Machine-learning estimates, not calculations

{"compound": "film of Pt₃Ge(101) on YH₂(111)", "method": "ML-r2SCAN+rVV10", "work of separation [J/m2]": 2.83}